Approximate values from a learned model for real and hypothetical materials.

When C7H7NO6Sr (P-1) (at 300 K) is calculated with ML-r2SCAN, the lattice contribution to thermal conductivity in the isotopically pure limit is 1.74 W/(m·K).
When tetragonal RaBe2As2 (No. 139) (for T = 300 K) is calculated with ML-r2SCAN, the lattice contribution to thermal conductivity in the isotopically pure limit is 5.8 W/(m·K).
When the In0.0625Al0.625Ga0.3125N/In0.125Ga0.875N interface, strained to In0.125Al0.875N (0001) is calculated with ML-HSE06+SOC (remark: this method failed a lab check), the ΔEv (first layer relative to the second layer) is -0.57 eV.
We ran ML-HSE06 with spin-orbit coupling on trigonal AlTlIn2P4 (No. 156) and found that its predicted energy gap is 1.17 eV.
When a TiRe/Si (100) Schottky contact, with interfacial In is calculated with ML-r2SCAN, the interfacial energy σ is 0.51 J/m².
When S_Cl in rhombohedral ordered MgBr0.5Cl1.5 (No. 166) is calculated with ML-HSE06 (remark: further charges may be stable), the (+/0) defect level above the top of the valence band is 1.31 eV.
When a NbTi/a-HfSiO4 gate stack, interfacial oxygen 4.5 nm⁻² is calculated with ML-r2SCAN (remark: a learned potential made the glass; this method failed a lab check), the effective metal work function is 4.12 eV.
When F_S in monoclinic SiS2 (silicon disulfide) (No. 14) is calculated with ML-r2SCAN with HSE06 band edges (remark: further charges may be stable), the (0/−) defect level above the top of the valence band is 2.70 eV.
When a-W36Al16N48 (at.%) is calculated with ML-r2SCAN (remark: a learned potential made the glass), the E_form is -0.46 eV/atom.
We ran ML-HSE06 on the (010) surface of MoO3 (P21/c) (from the bulk band edges) and found that its E_vac − E_VBM is 9.11 eV.
We ran an ML model of the study of adsorption in HSE06+D4 (starting from r2SCAN's structures) on the orthorhombic Tm2Sc4AlFeTe2(110) surface (No. 42) and found that its ΔE_ads(H2O) at the HSE06-D4 level is -1.12 eV.
When tetragonal ordered Sn0.25Ge0.25Si0.5 (No. 122) is calculated with ML-HSE06, the electronic dielectric constant is 13.4.